## KNbO3/PbHfO3 on PbSnO3(001)
an ML model of a dielectric-dependent hybrid with spin–orbit coupling results
remark: this method failed a lab check
conduction band discontinuity ΔEc (positive if higher in PbHfO3): 1.18 eV

## PbTiO3/La0.5Bi0.5AlO3 heterojunction grown on K0.5Ag0.5NbO3(001)
an ML model of a dielectric-dependent hybrid with spin–orbit coupling results
remark: this method failed a lab check
valence band discontinuity ΔEv (positive if higher in PbTiO3): 0.93 eV

## bilayer La2SbI2
ML-r2SCAN+rVV10 results
remark: this method failed a lab check
work of separation: 0.204 J/m²

## Ti5V6O16 (space group C2/c)
ML-r2SCAN+U results
predicted band-gap energy: 0.72 eV